{"compound": "BaLa4Ti4O15", "space_group": "P-3c1", "method": "ML-PBEsol", "formation energy from the elements [eV per atom]": -3.42}